Surrogate-model predictions

Formula & Functional & Remark & Interfacial work of separation [J m⁻²] \\
\hline
Fm-3m Rh(110) on P4/mmm Ca3BN3(110) & ML-estimated r²SCAN+rVV10 & this method failed a lab check: work of separation & 2.1 \\
hexagonal Nb$_{2}$GaC(0001)/hexagonal ScB$_{2}$(10$\bar{1}$1) junction & ML-estimated r²SCAN+rVV10 & - & 4.1 \\
monoclinic TaSb$_{2}$(001)/tetragonal Zr$_{3}$GeO$_{8}$(001) junction & ML-estimated r²SCAN+rVV10 & this method failed a lab check: work of separation & 1.9 \\
I-4 Ni3P(101) on R-3c TeO3(10-11) & ML-estimated r²SCAN+rVV10 & this method failed a lab check: work of separation & 3.2 \\